# Approximate values from a learned model

compound & space group & theory & plasma frequency ω$_p$ [eV] \\
\hline
Ti3Sc & P4/nmm & ML-r²SCAN & 3.0 \\
Al2 La2 Sn1 & P4/mbm, No. 127 & ML-r²SCAN & 2.6 \\